Machine-learning estimates, not calculations

1. ferroelectric orthorhombic HfO₂, As_Hf–F_O center: ML-estimated hybrid DFT (HSE06) E_b (isolated defects minus complex) for (As_Hf-F_O)⁰ formed from As_Hf¹⁻ + F_O¹⁺ 0.55 eV
2. rutile GeO2 [P42/mnm], La on Ge's site next to Sb on Ge's site: ML-predicted hybrid DFT (HSE06) E_b (isolated defects minus complex) for (La_Ge-Sb_Ge)⁰ formed from La_Ge¹⁻ + Sb_Ge¹⁺ 0.41 eV
3. 3C-SiC [F-43m], interstitial Cr next to interstitial H: ML-estimated hybrid DFT (HSE06) E_b (isolated defects minus complex) for Fermi level at the valence band maximum -0.5 eV
4. wurtzite BeO [P63mc], B on Be's site next to Zn on Be's site: surrogate hybrid DFT (HSE06) E_b (isolated defects minus complex) for neutral defects 0.57 eV